Estimates from a network trained on simulations

Compound, Symmetry, Case, Theory, Remark, Ec − ε(0/-) [eV]
chalcopyrite silver aluminium telluride, -, missing Te atom (VTe), ML-HSE06, further charges may be stable, 1.04
SiAs4Se8, F-43m, Nb dopant on a Si site (NbSi), ML-r²SCAN+rVV10 with HSE06 band edges, further charges may be stable, 0.15
indium monoselenide, P6_3/mmc, Br dopant on a Se site (BrSe), ML-r²SCAN+rVV10 with HSE06 band edges, further charges may be stable, 0.01
Cs2SbTe3, Cc, Sb-on-Cs antisite defect (SbCs), ML-r²SCAN+rVV10 with HSE06 band edges, further charges may be stable, 0.25